Estimated by a model fitted to DFT

alpha-Al2O3, nearest-neighbor pair of interstitial lithium and germanium replacing an aluminum atom by ML-predicted HSE06 → complex binding energy, Ge_Al(-2) + Li_i(+1) → Ge_Al–Li_i(-1) 1.58 eV
wurtzite GaN, single W atom replacing Ga adjacent to Hf on the Ga sublattice by surrogate HSE06 → binding energy (positive if they attract) (Hf_Ga(+1) + W_Ga(+2) → Hf_Ga–W_Ga(+3)) -0.77 eV
orthorhombic Si2N2O, Mn_i-Mn_i complex by ML-HSE06 → binding energy of the complex formed via Mn_i(+1) + Mn_i(+1) → Mn_i–Mn_i(+2) 0.34 eV
C (Fd-3m), 1NN complex of a single Be atom replacing C with interstitial Cr by ML-predicted HSE06 → neutral complex dissociation energy 7.97 eV
zinc-blende GaAs, nearest-neighbor pair of a vacant arsenic site and selenium in place of one arsenic atom by ML-HSE06 → charge-conserving binding energy for Se_As(+1) + v_As(-1) → Se_As–v_As(0) 0.55 eV
diamond cubic Si, Ge occupying one Si site directly beside substitutional Ag on the Si site by ML-predicted HSE06 → energy gain upon Ag_Si(+1) + Ge_Si(0) → Ag_Si–Ge_Si(+1) 0.14 eV
HfSiO4 (I41/amd), Si monovacancy next to the C-on-O substitution by ML-estimated HSE06 → energy released by the reaction C_O(+3) + v_Si(-1) → C_O–v_Si(+2) 8.63 eV
SiGe, ordered as zinc blende (the real alloy is random), substitutional As on the Si sublattice next to interstitial Na by ML-estimated HSE06 → binding energy for all-neutral constituents 0.16 eV
bixbyite In2O3, nearest-neighbour pair of substitutional Be on the In site and Sc on the In sublattice by ML-predicted HSE06 → binding energy of the pair in charge state 0 0.18 eV
hexagonal La2O3, one C atom in an interstitial position next to Si at a site normally held by La by ML-HSE06 → energy lowering upon pairing, Si_La(+1) + C_i(+2) → Si_La–C_i(+3) 1.75 eV
4H-SiC, Ti_Si substitutional defect adjacent to the Na-on-Si substitution by ML-estimated HSE06 → binding energy (positive if they attract) (Na_Si(-3) + Ti_Si(0) → Na_Si–Ti_Si(-3)) 0.23 eV
Hf0.5Zr0.5O2 in hafnia's polar orthorhombic form, with Hf and Zr in alternate (001) planes, complex of substitutional Ga on the Hf sublattice and an extra, interstitial Cu atom by ML-HSE06 → binding energy (positive if they attract) (between neutral defects) 4.85 eV
zircon, ZrSiO4, 1NN complex of Ba on the Si sublattice with Li at a site normally held by Zr by surrogate HSE06 → binding energy associated with Ba_Si(+1) + Li_Zr(-1) → Ba_Si–Li_Zr(0) 3.33 eV
germanium, O on Ge's site next to Si on Ge's site by ML-predicted HSE06 → binding energy of the pair in charge state +1 0.36 eV
α-quartz SiO2, first-neighbour pair formed by an extra K atom between lattice sites and one P atom in place of a host Si atom by ML-predicted HSE06 → binding energy evaluated at mid-gap -1.16 eV
w-AlN, Zr occupying one Al site directly beside an interstitial K atom by ML-HSE06 → binding energy of the +1 complex 0.38 eV
alpha-quartz GeO2, C_O-V_Ge pair by ML-HSE06 → binding energy in the neutral charge state 5.82 eV
monoclinic ZrO2 (P21/c), Nb_Zr-Cl_i complex by surrogate HSE06 → binding energy (positive if they attract) (Fermi level at mid-gap) 0.12 eV
CaF2 (Fm-3m), nearest-neighbor pair of Zn at a Ca site and In replacing a Ca atom by estimated HSE06 → energy gain upon In_Ca(-1) + Zn_Ca(-2) → In_Ca–Zn_Ca(-3) -0.16 eV
molybdenite (MoS2) (P63/mmc), Cl on the S sublattice adjacent to F occupying one S site by ML-predicted HSE06 → complex binding energy, Cl_S(0) + F_S(0) → Cl_S–F_S(0) 0.49 eV
bulk hexagonal BN, Y_B-Zn_B pair by ML-predicted HSE06 → energy lowering upon pairing, Y_B(0) + Zn_B(-1) → Y_B–Zn_B(-1) 0.16 eV
crystalline InGaZnO4, with Ga and Zn ordered in rows, nearest-neighbor pair of a Hf_In substitution and substitutional B on the In sublattice by ML-HSE06 → binding energy with the Fermi level at the valence band's top -0.02 eV
β-Si3N4, substitutional hafnium on the silicon sublattice paired with substitutional rhenium on the silicon sublattice by estimated HSE06 → binding energy (positive if they attract) (between neutral defects) 0.41 eV
β-Ga2O3 (C2/m), Zn substituting for Ga with substitutional Ta on the Ga site as its nearest neighbour by estimated HSE06 → binding energy of the neutral pair 3.43 eV
litharge-type SnO, Fe on Sn's site next to Ti on Sn's site by estimated HSE06 → neutral complex dissociation energy 0.04 eV
wurtzite ZnO, nearest-neighbour pair of the Zn_i defect and the Ni interstitial by ML-estimated HSE06 → binding energy of the complex formed via Ni_i(0) + Zn_i(+2) + e⁻ → Ni_i–Zn_i(+1) 0.47 eV
anatase TiO2 (I41/amd), Ga on the Ti sublattice directly beside substitutional W on the Ti site by surrogate HSE06 → binding energy (attraction positive) for Ga_Ti(+1) + W_Ti(+2) → Ga_Ti–W_Ti(+3) 0.01 eV
wurtzite BeO, C_Be-Cl_O pair by ML-predicted HSE06 → fixed-charge binding energy for C_Be(0) + Cl_O(+1) → C_Be–Cl_O(+1) 1.37 eV
zinc-blende InP, S on P's site next to interstitial Na by ML-estimated HSE06 → binding energy of the pair in charge state +2 -0.42 eV
monoclinic HfO2, Hf on O's site next to Si on Hf's site by ML-HSE06 → binding energy associated with Hf_O(0) + Si_Hf(-1) → Hf_O–Si_Hf(-1) 2.91 eV